Machine-learning estimates, not calculations

Compound & Method & Remark & Work of separation W$_{sep}$ [J m⁻²] \\
\hline
Pm$\bar{3}$m FeCo(110)/R$\bar{3}$c LaCuO$_{3}$(01$\bar{1}$2) interface & estimated r2SCAN+rVV10 & - & 4.18 \\
P63/mcm Y5Ge3(10-10) on P6/mmm MgB2(10-11) & estimated r2SCAN+rVV10 & - & 2.75 \\
Pm-3m CoGa(111) on Pm-3m MgAu(111) & estimated r2SCAN+rVV10 & - & 2.69 \\
Fd$\bar{3}$m HfW$_{2}$(100)/P$\bar{3}$1c Ti$_{3}$O(10$\bar{1}$1) interface & estimated r2SCAN+rVV10 & - & 5.3 \\
I$\bar{4}$2d AgGaS$_{2}$(101)/P3$_{1}$21 Se(10$\bar{1}$0) interface & estimated r2SCAN+rVV10 & - & 0.38 \\
Fm-3m LuS(100) on Pnma YCuS2(100) & estimated r2SCAN+rVV10 & this method failed a lab check: work of separation & 0.96 \\
Fd$\bar{3}$m LaNi$_{2}$(100)/Pna2$_{1}$ CdP$_{2}$(100) interface & estimated r2SCAN+rVV10 & this method failed a lab check: work of separation & 2.04 \\
P63/mmc Sm(0001) on R-3m MgB9N(0001) & estimated r2SCAN+rVV10 & this method failed a lab check: work of separation & 2.64 \\
TiAl(101) in contact with TiSi(210) (FeB type) & estimated r2SCAN+rVV10 & this method has passed no lab check, and failed one on pairs that react & 3.04 \\
R$\bar{3}$m Bi$_{2}$Te$_{3}$(0001)/R$\bar{3}$m RbLaSe$_{2}$(0001) interface & estimated r2SCAN+rVV10 & - & 0.24 \\
P6$_{3}$/mmc Zr(0001)/Pm$\bar{3}$n V$_{3}$Si(100) interface & estimated r2SCAN+rVV10 & - & 4.12 \\
P6$_{3}$/mmc Zr(10$\bar{1}$0)/R$\bar{3}$c Al$_{2}$O$_{3}$(01$\bar{1}$2) interface & estimated r2SCAN+rVV10 & this method failed a lab check: work of separation & 2.07 \\